Approximate values: calculated results with some random noise added.

If approximate DFT (r2SCAN) is used for diffusion of interstitial Al in zinc blende ZnSe (q=+3) (remark: In r2SCAN a form with the displaced host atom further from the guest, or the host further rearranged, lies up to 0.2 eV below the lowest compact form), the resulting 3D migration barrier is about 1.99 eV.
The value we adopt for the approximate DFT (r2SCAN) solute-vacancy binding energy (positive = attractive) of V(Cu)-mediated Cr(Cu) diffusion in fcc copper is 0.0 eV.
Our approximate DFT (r2SCAN) estimate of the transition level (−1/−3) above Ev for the complex formed by H at an interstitial site and a Mg-site vacancy in MgO (magnesium oxide) (Fm-3m, no. 225) is 5.84 eV.
The ΔE_seg (bulk Si → interface) for O_i at the Ge/Si(110) heterointerface (1.59×10¹⁴ cm⁻²), according to approximate DFT (r2SCAN), is about 0.0 eV.
Note that the approximate DFT (r2SCAN) double acceptor level (−1/−2) above Ev for Al-site Li in wurtzite aluminum nitride (P63mc, no. 186) is about 1.64 eV.
For V(Ni)-mediated Pt(Ni) diffusion in fcc nickel, approximate DFT (r2SCAN) gives the solute-vacancy binding energy (positive = attractive) as 0.13 eV.
With the approximate r²SCAN+rVV10 with HSE06 band edges functional, the band offset CBM(Sr2NBr) − CBM(ScF3) for a rhombohedral Sr2NBr (10-14)/cubic ScF3 (110) heterostructure works out to about -0.2 eV.
Property: band offset CBM(HfSeS) − CBM(PdS2); system: HfSeS on PdS2; approximate r²SCAN+rVV10 with HSE06 band edges value: -1.01 eV.
Applied to F as an interstitial at the interface of AlAs on GaAs(001) (1.56×10¹⁴ per cm²), approximate hybrid DFT (HSE06) gives the partitioning energy (bulk AlAs minus bulk GaAs) as about -0.74 eV.
The approximate r²SCAN+rVV10 with HSE06 band edges band offset VBM(HfSe2) − VBM(PtTe2) for PtTe2 on HfSe2 (remark: unreliable, as it has next to no gap; this method failed a lab check: barrier for holes) is -1.45 eV.
We consider a film of Ca (111) on ZnO (10−10) (wurtzite structure), for which the approximate r²SCAN+rVV10 with HSE06 band edges Ec − EF at the interface is about -1.0 eV.
If approximate hybrid DFT (HSE06) is used for the complex formed by Si-site vanadium and Si-site Ga in 4H-silicon carbide (P63mc, no. 186), the resulting complex binding energy for neutral pair from neutral constituents (energy cost of separating the pair) is 1.1 eV.
